# Estimates from a network trained on simulations (not calculations)

formula; functional; remark; estimated Tauc gap [eV]
glassy Ge0.42Mo0.3Hf0.28; ML-r²SCAN with HSE06's shift; "a learned potential made the glass; this method failed a lab check"; 2.59
amorphous Si2As4In83Te11; ML-r²SCAN with HSE06's shift; "a learned potential made the glass; this method failed a lab check"; 0.57
glassy SnTiGeSiOx (Sn:Ti:Ge:Si = 45:27:19:9); ML-r²SCAN with HSE06's shift; "a learned potential made the glass; this method failed a lab check"; 3.73
glassy Y0.67Sr0.2Zr0.13O1.47; ML-r²SCAN with HSE06's shift; "a learned potential made the glass; this method failed a lab check"; 5.10
amorphous Zr63Hf18Zn11In8 oxide; ML-r²SCAN with HSE06's shift; "a learned potential made the glass; this method failed a lab check"; 4.96
glassy Ta0.62Ba0.29Nb0.09O2.06; ML-r²SCAN with HSE06's shift; "a learned potential made the glass; this method failed a lab check"; 4.80
glassy Zr0.51P0.49O2.24; ML-r²SCAN with HSE06's shift; "a learned potential made the glass; this method failed a lab check"; 5.60
glassy S0.54Se0.4As0.06; ML-r²SCAN with HSE06's shift; "a learned potential made the glass; this method failed a lab check"; 1.89
glassy SiHfTeOx (Si:Hf:Te = 65:18:17); ML-r²SCAN with HSE06's shift; "a learned potential made the glass; this method failed a lab check"; 4.62
amorphous Nb89Al11 oxide; ML-r²SCAN with HSE06's shift; "a learned potential made the glass; this method failed a lab check"; 4.19
glassy Lu0.44Y0.36Ti0.2O1.6; ML-r²SCAN with HSE06's shift; "a learned potential made the glass; this method failed a lab check"; 4.49
glassy BLaOx (B:La = 78:22); ML-r²SCAN with HSE06's shift; "a learned potential made the glass; this method failed a lab check"; 6.72